yeah Mn3GaO has an ML-estimated Debye temperature of 280 kelvin
Cs2Sc3Zn8As9 exhibits an ML-estimated Poisson's ratio σ of 0.28.
Short answer: ML-estimated shear modulus μ of La0.97Y0.03 is 13.9 GPa.
The ML-estimated formation enthalpy characteristic of Ba3Na2Si3IrO12 is -2.80 eV atom⁻¹.
Properties of Cs3Li6HoSb4
ML-estimated band gap: 0.81 electronvolts
At ambient conditions the ML-estimated band gap of In2FeS3.55Se0.45 is 1.43 electron volts.
Recall that the ML-estimated band gap of cadmium peroxide (CdO2) is 3.09 eV.
Using Zr0.84Y0.16O1.893? Its ML-estimated thermal conductivity is 0.0194 W/(cm K).